Machine-learning estimates, not calculations

| Formula | Space group | System | Theory | Result |
|---|---|---|---|---|
| ZrSiO4 (zirconium(IV) silicate) | I4_1/amd, #141 | carbon–vacancy defect pair (C_Si–V_Zr) | ML-HSE06 | E_bind (C_Si^× + V_Zr^× ⇌ (C_Si-V_Zr)^×, positive means attraction) 1.08 eV |
| m-zirconium(IV) oxide | - | carbon–tantalum defect pair (C_Zr–Ta_Zr) | ML-estimated HSE06 | E_bind (C_Zr′′ + Ta_Zr^• ⇌ (C_Zr-Ta_Zr)′, positive means attraction) 0.67 eV |
| 4H-carborundum | - | gallium–magnesium defect pair (Ga_Si–Mg_C) | ML-estimated HSE06 | E_bind (neutral pair from neutral constituents, positive means attraction) 1.99 eV |
| monoclinic hafnium(IV) oxide | P2_1/c, #14 | sodium–oxygen defect pair (Na_i–O_i) | estimated HSE06 | E_bind (neutral pair from neutral constituents, positive means attraction) 3.27 eV |
| wurtzite GaN | P63mc | Li on Ga's site next to interstitial C | estimated HSE06 | E_bind (EF = Ev + Eg/2, positive means attraction) 3.16 eV |
| rutile germanium(IV) oxide | - | barium–iron defect pair (Ba_Ge–Fe_i) | ML-estimated HSE06 | E_bind (Ba_Ge′ + Fe_i^•• ⇌ (Ba_Ge-Fe_i)^•, positive means attraction) 2.42 eV |
| InGaZnO4 (indium gallium zinc oxide) | P2/m, #10 | hafnium–zinc defect pair (Hf_Ga–Zn_Ga), long-range-ordered alloy | ML-estimated HSE06 | E_bind (Hf_Ga^• + Zn_Ga^× ⇌ (Hf_Ga-Zn_Ga)^•, positive means attraction) 0.16 eV |
| β-Si3N4 | P63/m | Al on Si's site next to Na on Si's site | ML-predicted HSE06 | E_bind (Al_Si^× + Na_Si^• ⇌ (Al_Si-Na_Si)^•, positive means attraction) 0.76 eV |